Output of a DFT surrogate for real and hypothetical materials (not first-principles results)

With ML-DFT-HSE06, we obtain for indium replacing cadmium in BeCd₄S₅ in No. 82 (remark: further charges may be stable) a trap level E_t − E_v (1+/0) of 2.6 eV.
With ML-r2SCAN+rVV10 with HSE06 band edges, we obtain for thulium replacing potassium in AlK₃Sb₂ in No. 2 (remark: further charges may be stable; 4f levels left out) a trap level E_t − E_v (1+/0) of 0.9 eV.
With ML-r2SCAN+D3, we obtain for amorphous Ga₁₂Ge₁₅Se₅₀Si₂₃ (remark: a learned potential made the glass) a formation energy E_f of -0.3 eV/atom.
With ML-DFT-r2SCAN, we obtain for a F₃ScZn(10-11) slab in No. 194 an E_vac − E_VBM of 4.6 eV.
Calculations on amorphous ZrO₂-HfO₂-ZnO (42 mol% HfO₂ and 10 mol% ZnO, balance ZrO₂) with ML-r2SCAN+rVV10 (remark: a learned potential made the glass) yield a ΔE_f of -3.6 eV/atom.
With ML-r2SCAN with HSE06 band edges, we obtain for an interstitial copper atom in AlGa₃N₄ in No. 215 (in the growth that favours it most) (remark: further charges may be stable) a ΔH_f (E_F = E_VBM + E_g/2) of 4.2 eV.
Calculations on the In₀.₇₅Al₀.₂₅As₀.₈₇₅Sb₀.₁₂₅/InAs heterojunction on GaSb(001) with ML-HSE06 + SOC (remark: this method failed a lab check) yield a VBO (In₀.₇₅Al₀.₂₅As₀.₈₇₅Sb₀.₁₂₅ − InAs) of 0.0 eV.
With ML-DFT-HSE06, we obtain for Ga2Ti2Sn2O9 in Pbam a high-frequency dielectric constant of 4.9.